Calculated results with some random noise added

indium oxide (In2O3) (Ia-3, No. 206), diffusion of the F_O-V_O complex, bixbyite, +1 charge state by approximate r2SCAN meta-GGA (remark: r2SCAN's barrier changed by -0.48 eV from the smaller supercell to the larger, so it may not be converged in the cell's size; The final single points moved r2SCAN's barrier by +0.17 eV, so it depends on the k-points, or on which electronic state a run finds; At the lowest form or the saddle a carrier is only weakly bound, and spreads over much of the supercell) -> migration barrier (in all three dimensions) 1.74 eV